Values estimated by a neural network for possibly hypothetical materials

amorphous Ga27Ge36Te37
functional: ML-DFT-r2SCAN
remark: a learned potential made the glass
static dielectric constant: 19.9

Ga6Se7 [P21/m], Se vacancy, in the growth that favours it most
functional: ML-r²SCAN+rVV10 with HSE06 band edges
remark: further charges may be stable
defect formation energy at mid-gap: 1.43 eV

C$_{16}$H$_{26}$N$_{2}$O$_{7}$ [P1]
functional: ML-r²SCAN+rVV10
estimated band gap E$_{g}$: 4.26 eV

Ag2 Ba1 O8 Sn1 V2 [P$\bar{3}$]
functional: ML-r²SCAN+U and HSE06
electronic dielectric constant: 4.32

zirconium-germanium-silicon glass (74 at.% Zr, 14 at.% Ge and 12 at.% Si)
functional: ML-DFT-r2SCAN
remark: a learned potential made the glass; the modulus is about 15% above a fully relaxed glass's
elastic modulus (E): 106 GPa

As3 Hf8 N4 O4 Sb1 [P3m1]
functional: ML-r²SCAN+rVV10
E$_{f}$: -2.17 eV atom⁻¹

B2 Co1 Ni1 Sc1 (001) surface [I$\bar{4}$m2]
functional: ML-DFT-r2SCAN
WF: 2.60 eV

K$_{0.5}$Na$_{0.5}$Ta$_{0.75}$Sb$_{0.25}$O$_{3}$/K$_{x}$Na$_{1-x}$SbO$_{3}$ (x = 0.5) heterostructure, (001) orientation, at the in-plane lattice constant of NdGaO$_{3}$
functional: an ML model of a dielectric-dependent hybrid + SOC
remark: this method failed a lab check
VBM of K$_{0.5}$Na$_{0.5}$Ta$_{0.75}$Sb$_{0.25}$O$_{3}$ relative to K$_{0.5}$Na$_{0.5}$SbO$_{3}$: 0.17 eV